# Learned estimates of DFT results for possibly hypothetical materials

According to ML-r2SCAN+rVV10, a-Ta$_{40}$In$_{15}$Te$_{40}$Se$_5$ (remark: a learned potential made the glass) has a formation energy E$_f$ of -0.19 eV/atom. According to ML-r2SCAN+rVV10, amorphous Te63P7Se30 (remark: a learned potential made the glass) has a formation energy E$_f$ of 0.10 eV/atom. At the ML-r2SCAN+rVV10 level, amorphous 50.4La$_2$O$_3$–49.6HfO$_2$ (mol%) (remark: a learned potential made the glass) shows a formation energy E$_f$ of -3.74 eV/atom. According to ML-r²SCAN, amorphous Ti50Cu40B10 (remark: a learned potential made the glass) has a formation energy E$_f$ of -0.06 eV/atom. At the ML-r2SCAN+rVV10 level, amorphous 79Lu$_2$O$_3$–21In$_2$O$_3$ (mol%) (remark: a learned potential made the glass) shows a formation energy E$_f$ of -3.27 eV/atom. According to ML-r²SCAN, amorphous Co75Te13Hf12 (remark: a learned potential made the glass) has a formation energy E$_f$ of -0.01 eV/atom. According to ML-r2SCAN+rVV10, amorphous Zn62Sn18W10Si10 oxide (remark: a learned potential made the glass) has a formation energy E$_f$ of -1.89 eV/atom. According to ML-r2SCAN+rVV10, amorphous 94.2In$_2$O$_3$–5.8MgO (mol%) (remark: a learned potential made the glass) has a formation energy E$_f$ of -1.80 eV/atom.